Surrogate-model predictions for possibly hypothetical materials (not calculations):

ML-r2SCAN+rVV10 run on melt-quenched amorphous Hf0.92Ti0.08O1.333N0.444 (remark: a learned potential made the glass) finished: ΔE_f = -3.17 eV atom⁻¹
ML-r2SCAN meta-GGA run on a-Ca39Fe29B32 (remark: a learned potential made the glass) finished: ΔE_f = 0.02 eV atom⁻¹
ML-r2SCAN+rVV10 run on melt-quenched amorphous Al33Sc14Si26S27 (remark: a learned potential made the glass) finished: ΔE_f = -0.68 eV atom⁻¹
ML-r2SCAN+rVV10 run on melt-quenched amorphous As76Sb9P15 (remark: a learned potential made the glass) finished: ΔE_f = 0.11 eV atom⁻¹
ML-r2SCAN+rVV10 run on amorphous Hf55Fe24Y21 oxide (remark: a learned potential made the glass) finished: ΔE_f = -3.46 eV atom⁻¹
ML-r2SCAN+rVV10 run on melt-quenched amorphous Ge36As14Sb16Te34 (remark: a learned potential made the glass) finished: ΔE_f = 0.09 eV atom⁻¹
ML-r2SCAN+rVV10 run on melt-quenched amorphous (In2O3)0.75(Al2O3)0.102(SnO2)0.148 (remark: a learned potential made the glass) finished: ΔE_f = -1.93 eV atom⁻¹
ML-r2SCAN+rVV10 run on amorphous Ge21Sb22Se57 (remark: a learned potential made the glass) finished: ΔE_f = -0.16 eV atom⁻¹
ML-r2SCAN meta-GGA run on a-Ta45Co33W22 (remark: a learned potential made the glass) finished: ΔE_f = 0.15 eV atom⁻¹
ML-r2SCAN+rVV10 run on melt-quenched amorphous Cu6Sb16Te78 (remark: a learned potential made the glass) finished: ΔE_f = 0.06 eV atom⁻¹
ML-r2SCAN+rVV10 run on melt-quenched amorphous Sn32Ge10Se58 (remark: a learned potential made the glass) finished: ΔE_f = -0.28 eV atom⁻¹
ML-r2SCAN+rVV10 run on melt-quenched amorphous (HfO2)0.678(Nb2O5)0.117(SiO2)0.152(Al2O3)0.053 (remark: a learned potential made the glass) finished: ΔE_f = -3.38 eV atom⁻¹
ML-r2SCAN+rVV10 run on melt-quenched amorphous B75C19N6 (ρ = 1.539 g/cm³) (remark: a learned potential made the glass) finished: ΔE_f = 0.27 eV atom⁻¹
ML-r2SCAN+rVV10 run on Zr₀.₈₈Y₀.₁₂Ox glass (remark: a learned potential made the glass) finished: ΔE_f = -3.69 eV atom⁻¹
ML-r2SCAN+rVV10 run on melt-quenched amorphous Si0.87Te0.13O1.172N0.552 (remark: a learned potential made the glass) finished: ΔE_f = -2.09 eV atom⁻¹
ML-r2SCAN+rVV10 run on melt-quenched amorphous (HfO2)0.522(MgO)0.315(Lu2O3)0.087(TiO2)0.076 (remark: a learned potential made the glass) finished: ΔE_f = -3.53 eV atom⁻¹
ML-r2SCAN+rVV10 run on amorphous Ta73Sr27 oxide (remark: a learned potential made the glass) finished: ΔE_f = -3.15 eV atom⁻¹
ML-r2SCAN+rVV10 run on amorphous Si83Al17 oxynitride with 18% N (remark: a learned potential made the glass) finished: ΔE_f = -2.58 eV atom⁻¹
ML-r2SCAN+rVV10 run on amorphous In52Sr25Si23 oxide (remark: a learned potential made the glass) finished: ΔE_f = -2.43 eV atom⁻¹
ML-r2SCAN+rVV10 run on melt-quenched amorphous (Nb2O5)0.528(BaO)0.244(Al2O3)0.098(TiO2)0.13 (remark: a learned potential made the glass) finished: ΔE_f = -3.02 eV atom⁻¹
ML-r2SCAN+rVV10 run on amorphous C46H25Si25Ca4 at 3.102 g/cm³ (remark: a learned potential made the glass) finished: ΔE_f = 0.15 eV atom⁻¹
ML-r2SCAN+rVV10 run on melt-quenched amorphous Ga21In6Se73 (remark: a learned potential made the glass) finished: ΔE_f = -0.35 eV atom⁻¹
ML-r2SCAN meta-GGA run on amorphous Ni87N8Te5 (remark: a learned potential made the glass) finished: ΔE_f = 0.14 eV atom⁻¹
ML-r2SCAN+rVV10 run on melt-quenched amorphous Ge24S76 (remark: a learned potential made the glass) finished: ΔE_f = -0.18 eV atom⁻¹